According to ML-r2SCAN with HSE06 band edges, a Vac(O) center in Al12In3BO24 (Pmmn) (growth conditions giving the lowest defect formation energy) (remark: further charges may be stable) has a defect formation energy at mid-gap of 1.85 eV.

According to ML-r2SCAN+rVV10, monolayer PtTe2 contacted by As(0001) has a W_ad (unrelaxed) of 0.30 J m-2.

According to ML-r2SCAN meta-GGA, IrSi2Sn6 (Immm) has an E_form of 0.04 eV per atom.

At the ML-HSE06 hybrid DFT level, a Ca(La) center in LAO (R-3c) (remark: further charges may be stable) shows a (-/0) thermodynamic transition level above the valence band edge of 0.24 eV.

According to ML-r2SCAN meta-GGA, Pt and Be on each other's sites in Ca3BePt3 (P4/mmm) (charge: 0) has an energy required to interchange two atoms on nearby lattice sites of 1.63 eV.

At the ML-r2SCAN+rVV10 level, Mg2HgS3 (P-3m1) shows an E_form of -1.13 eV per atom.

According to ML-GW (G0W0@HSE06), Ba24VSi7O40 (I-4m2) has a predicted bandgap of 3.82 eV.

At the ML-HSE06 hybrid DFT level, a Cr(Zr) center in orthorhombic ZWP (remark: further charges may be stable) shows a (-/0) thermodynamic transition level above the valence band edge of 2.08 eV.

According to ML-r2SCAN meta-GGA, TbMgB2 (Pnma) (remark: 4f levels left out) has a predicted bandgap of 0.00 eV.

At the ML-r2SCAN meta-GGA level, Nb2CoMoRu28 (P4/mmm) shows a predicted bandgap of 0.00 eV.

According to ML-HSE06 hybrid DFT, the (103) surface of CaSmRhO4 (Imma) (from the bulk band edges) (remark: 4f levels left out) has an ionisation energy of 4.78 eV.

According to ML-r2SCAN+U, Hg5I7O16 (C222_1) has a bulk modulus B_0 of 30.3 GPa.

At the ML-r2SCAN with HSE06 band edges level, a Na(Li) center in Li6FeN4 (P4_2/nmc) (growth conditions giving the lowest defect formation energy) (remark: further charges may be stable) shows a defect formation energy at mid-gap of 0.56 eV.

At the ML-DD-RSH-CAM with spin-orbit coupling level, Y2GeSe2S2 (P3_2) shows a predicted bandgap of 1.69 eV.

At the ML-G0W0 with spin-orbit coupling level, Cu2AuPSe4 (C2/c) shows a predicted bandgap of 0.68 eV.

At the ML-r2SCAN with HSE06's shift level, amorphous As21Ge20Se59 (remark: a learned potential made the glass; this method failed a lab check) shows a predicted Tauc gap energy E_T of 1.58 eV.